Output of a DFT surrogate for possibly hypothetical materials.

compound	symmetry	system	theory	remark	result
Ir	Fm-3m, no. 225	isolated Cr solute atom	ML-r²SCAN	-	enthalpy of solution from the pure element -0.88 eV
CsTmZnSe$_3$	Cmcm, no. 63	calculated at 300 K	ML-r2SCAN+rVV10	-	κ$_{lat}$ without phonon-isotope scattering 1.74 W m⁻¹ K⁻¹
TiAl(101) on Ru-ended RuSi(111) (caesium chloride structure)	-	-	ML-r2SCAN+rVV10	this method failed a lab check	W$_{sep}$ 3.63 J/m^2
LaCu$_2$Si$_2$	I4/mmm, no. 139	-	ML-r²SCAN	-	bulk resistivity at room temperature 12.6 uOhm cm
amorphous Sb90Sc10 oxide	-	-	an ML model of a learned potential	-	mass density ρ$_m$ 4.34 g/cm^3
a-In$_2$O$_3$ deposited on AlGaAs$_2$	-	-	ML-r2SCAN with hybrid band edges	a learned potential made the glass; this method failed a lab check	electron tunneling barrier -1.85 eV
Cd2Sb3I	P-42m	-	ML-r2SCAN+rVV10	-	m$_h$ 0.55 m_0
monolayer PtS2 on Ru(10-11)	-	-	ML-r2SCAN+rVV10 with HSE06 band edges	this method failed a lab check	n-type SBH 1.42 eV